formula  symmetry  theory  RMS Fermi velocity [×10⁵ m/s]
CrGa5  R-3c  ML-r²SCAN  5.66